## Cu-Ag-Au compound Cu$_4$AgAu$_5$ [P4/mmm, #123]
ML-r²SCAN results
free-carrier plasma frequency: 8.1 eV

## Pd3BSb [C2/m]
ML-r²SCAN results
free-carrier plasma frequency: 4.2 eV

## Pd$_{12}$SiCr$_3$ [P4/mmm, #123]
ML-r²SCAN results
free-carrier plasma frequency: 3.1 eV

## Fe-Rh-Pt-Cu compound Fe$_2$RhPt$_4$Cu [P4mm, #99]
ML-r²SCAN results
free-carrier plasma frequency: 5.8 eV

## BaSbO3 [Imma]
ML-r²SCAN results
free-carrier plasma frequency: 3.8 eV

## KEuTiNbC$_6$ [F$\bar{4}$3m, #216]
ML-r2SCAN, from the Fermi surface results
average plasma frequency: 2.0 eV

## holmium platinum germanide Ho$_3$Pt$_2$Ge$_4$ [I4$_1$22, #98]
ML-r²SCAN results
free-carrier plasma frequency: 2.7 eV

## potassium manganese oxide K$_2$MnO$_5$ [P4/mmm, #123]
ML-r²SCAN results
free-carrier plasma frequency: 1.2 eV

## Mn-Fe compound Mn$_{10}$Fe [C2/m, #12]
ML-r²SCAN results
free-carrier plasma frequency: 2.9 eV

## Ca-Cu-Ag-Al compound Ca$_2$Cu$_4$AgAl$_3$ [P$\bar{4}$m2, #115]
ML-r²SCAN results
free-carrier plasma frequency: 5.7 eV

## Sr-Rh-Zn compound SrRhZn$_4$ [Pmma, #51]
ML-r²SCAN results
free-carrier plasma frequency: 4.3 eV

## TiMnGa$_2$SnTe$_3$ [C2/c, #15]
ML-r2SCAN+rVV10 results
free-carrier plasma frequency: 1.4 eV

## hafnium technetium antimonide HfTcSb [F$\bar{4}$3m, #216]
ML-r²SCAN results
free-carrier plasma frequency: 4.2 eV

## Ca3Hf3Ga2 [I-42m]
ML-r²SCAN results
free-carrier plasma frequency: 2.0 eV

## zinc niobium telluride ZnNb$_6$Te$_6$ [C2/m, #12]
ML-r2SCAN+rVV10 results
free-carrier plasma frequency: 1.7 eV

## chromium rhodium arsenide Cr$_5$Rh$_6$As [P1, #1]
ML-r²SCAN results
free-carrier plasma frequency: 1.8 eV

## Nb2Mn3Fe [C2]
ML-r²SCAN results
free-carrier plasma frequency: 1.7 eV

## Sr$_2$YZn$_3$GaRh [P1, #1]
ML-r²SCAN results
free-carrier plasma frequency: 2.9 eV

## BaCaGaGeN [P2$_1$/m, #11]
ML-r²SCAN results
ħω_p (r²SCAN): 0.5 eV

## titanium palladium silicide Ti$_2$PdSi$_2$ [P4/mbm, #127]
ML-r²SCAN results
free-carrier plasma frequency: 2.2 eV

## Y-Cu-Sn compound YCuSn$_2$ [P4/nmm, #129]
ML-r²SCAN results
free-carrier plasma frequency: 5.1 eV

## calcium antimonide CaSb$_6$ [P6/mmm, #191]
ML-r²SCAN results
ħω_p (r²SCAN): 6.0 eV

## Nb-V-Cu-Pd compound Nb$_2$VCu$_3$Pd$_3$ [P$\bar{3}$m1, #164]
ML-r²SCAN results
free-carrier plasma frequency: 3.1 eV

## La-Au-Ga compound LaAu$_3$Ga$_2$ [C2/m, #12]
ML-r²SCAN results
free-carrier plasma frequency: 3.8 eV